These calculated values have been blurred a little, so none is exact.

As for Se migration by the vacancy mechanism in ZnTe (F-43m, zinc-blende, on Te's site, paired with a vacancy of Te, charge 0), the energy of the highest saddle point for an impurity jump with approximate HSE comes out at 1.7 eV.
Property: energy of the highest saddle point for an impurity jump; system: migration of the B_Ga–Va_Ga pair in wurtzite gallium nitride (P6_3mc, -3 charge state); approximate HSE value: about 2.05 eV.
The value we adopt for the approximate r²SCAN energy of the highest saddle point for an impurity jump of migration of the S_O–Va_O pair in bixbyite indium oxide (Ia-3, +2 charge state) is 2.45 eV.
What does approximate r²SCAN give for the energy of the highest saddle point for an impurity jump of Re migration by the vacancy mechanism in Ag (Fm-3m, fcc, on Ag's site, paired with a vacancy of Ag) (remark: The lowest form has the vacancy as far from the guest as the definition allows, so they may repel, and be kept together only by the definition)? 0.93 eV.
Estimated energy of the highest saddle point for an impurity jump for migration of the N_O–Va_O pair in tetragonal tin monoxide (P4/nmm, -1 charge state) (remark: In r2SCAN, at the highest saddle, a mostly filled level lies 0.15 eV above the host's conduction edge, so with that method's gap the defect may not hold this charge there) (approximate r²SCAN): 1.95 eV.
We consider migration of the Sn_In–Va_In pair in zinc-blende indium phosphide (F-43m, -2 charge state), for which the approximate HSE energy of the highest saddle point for an impurity jump is about 2.1 eV.
Turning to migration of the N_O–Va_O pair in monoclinic hafnium oxide (P2_1/c, +1 charge state), the approximate HSE energy of the highest saddle point for an impurity jump amounts to 2.17 eV.
Applied to migration of the Zn_Ta–Va_Ta pair in bcc tantalum (Im-3m), approximate r²SCAN gives the energy of the highest saddle point for an impurity jump as about 1.10 eV.
The short answer is that the approximate HSE energy of the highest saddle point for an impurity jump for F migration by the vacancy mechanism in HfSiO4 (I41/amd, zircon-type, on O's site, paired with a vacancy of O, charge +1) is 3.9 eV.
The approximate r²SCAN data give the energy of the highest saddle point for an impurity jump for migration of the In_Zn–Va_Zn pair in zinc-blende ZnSe (F-43m, -1 charge state) as 0.8 eV.
